* In0.25Al0.6875Ga0.0625As/AlSb on Al0.625Ga0.375As0.1875Sb0.8125(001): ML-HSE06 + SOC (remark: this method failed a lab check) electron barrier from the first layer into the second 0.51 eV
* interface of InSb0.125P0.875 with In0.6875Al0.3125As0.5625P0.4375 grown on InP(110): ML-HSE06 + SOC (remark: this method failed a lab check) hole barrier from the first layer into the second 0.24 eV
* Ca8Ta3Ge4BiP (P4/m): ML-DFT-r2SCAN plasma frequency 1.75 eV
* Y3Cu5Ni12Ge25Pd6 (P222_1): ML-DFT-r2SCAN shear modulus 59 GPa
* amorphous Hf84Al16 oxynitride with 32% N: ML-r²SCAN+rVV10 (remark: a learned potential made the glass) formation energy -2.98 eV/atom
* Pb3O4 (Pbam), (110) face: ML-DFT-r2SCAN ionization energy 5.27 eV
* Zn2Ga5Fe8Pd18Rh6 (R3m), Pd migration by the vacancy mechanism, path: the easiest: ML-r²SCAN on a learned potential's paths migration barrier 1.07 eV
* PrScO3 (Pnma): ML-DFT-r2SCAN mean lattice thermal conductivity with one isotope of each element at 300 K by the Boltzmann equation in r2SCAN 5.5 W/(m K)
* ZrTe2 (I4/mcm), (112) surface: ML-DFT-r2SCAN surface energy 0.31 J/m2
* Si0.53125Ge0.46875/Si0.5Ge0.5 on Si(001): ML-HSE06 + SOC (remark: this method failed a lab check) hole barrier from the first layer into the second -0.03 eV
* Sc6SiN4 (I4/mmm), (103) face: ML-DFT-r2SCAN work function 2.80 eV
* In2GaF5 (C2/c), substitutional ruthenium on the gallium site (Ru(Ga)): ML-r²SCAN+rVV10 with HSE06 band edges (remark: further charges may be stable) transition level above valence band (0/-1) 1.86 eV